crystal & space group & theory & remark & result \\
\hline
tetragonal Ca4AuBiO (112) surface & I4mm & ML-r2SCAN+rVV10 & - & surface energy σ 0.82 J/m² \\
Fd-3m TiW(100) [bcc (100)] on Pnna BiTaO4(010) & - & ML-r2SCAN+rVV10 with HSE06 band edges & this method failed a lab check & n-type barrier height 0.87 eV \\